- FeHf on amorphous HfO2: ML-DFT (r2SCAN) (remark: a learned potential made the glass) work of separation with slabs frozen at the interface geometry 3.56 J m⁻²